Machine-learning estimates, not calculations

{"compound": "diamond cubic Si", "space_group": "Fd-3m", "system": "vacancy of Si next to interstitial Co", "method": "estimated HSE", "binding energy (positive if they attract) (v_Si(-2) + Co_i(+1) → v_Si–Co_i(-1)) [eV]": 2.04}
{"compound": "wurtzite GaN", "space_group": "P63mc", "system": "(Ni_i–H_i) defect complex", "method": "ML-predicted HSE", "binding energy (positive if they attract) (H_i(+1) + Ni_i(0) → H_i–Ni_i(+1)) [eV]": 0.53}
{"compound": "SnO", "space_group": "P4/nmm", "system": "W_i diffusion, tetragonal, doubly positive", "method": "ML-predicted r²SCAN", "migration barrier [eV]": 1.16}
{"compound": "wurtzite BeO", "space_group": "P63mc", "system": "(P_Be–Mo_Be) defect complex", "method": "estimated HSE", "binding energy (positive if they attract) (Mo_Be(+1) + P_Be(+1) → Mo_Be–P_Be(+2)) [eV]": -0.33}
{"compound": "Cu2O", "space_group": "Pn-3m", "system": "Zr migration by the interstitial mechanism, cuprite, charge 0", "method": "surrogate r²SCAN", "migration barrier [eV]": 0.57}
{"compound": "4H-SiC", "space_group": "P63mc", "system": "Ag on Si's site next to Mn on Si's site", "method": "surrogate HSE", "remark": "shallow levels aren't counted", "transition level below conduction band (0/-1) [eV]": 2}
{"compound": "monoclinic HfO2", "system": "(C_Hf–Br_O) defect complex", "method": "ML-HSE", "binding energy (positive if they attract) (between neutral defects) [eV]": 3.25}
{"compound": "diamond-cubic Ge", "space_group": "Fd-3m", "system": "In on Ge's site next to Si on Ge's site", "method": "ML-predicted HSE", "binding energy (positive if they attract) (between neutral defects) [eV]": 0}
{"compound": "α-Al2O3", "space_group": "R-3c", "system": "(Nb_Al–Cd_Al) defect complex", "method": "estimated HSE", "remark": "shallow levels aren't counted", "transition level above valence band (0/-1) [eV]": 5.53}
{"compound": "zinc blende SiGe", "space_group": "F-43m", "system": "(O_Si–Ga_Ge) defect complex, ordered alloy structure", "method": "surrogate HSE", "binding energy (positive if they attract) (Ga_Ge(-1) + O_Si(+2) → Ga_Ge–O_Si(+1)) [eV]": 1.33}
{"compound": "Sc2O3", "space_group": "Ia-3", "system": "Y–vacancy pair moving on the Sc sublattice, bixbyite, triply negative", "method": "ML-estimated HSE", "migration barrier [eV]": 2.72}
{"compound": "monoclinic ZrO2", "system": "(F_O–Ag_Zr) defect complex", "method": "surrogate HSE", "binding energy (positive if they attract) (Ag_Zr(-2) + F_O(+1) → Ag_Zr–F_O(-1)) [eV]": 1}